YAg3P2S8(20-1) in C2/c | ML-r2SCAN+rVV10 | ionization energy 5.9 eV
palladium diantimonide (PdSb2) in Pnnm | ML-r2SCAN+rVV10 | estimated band gap 0.0 eV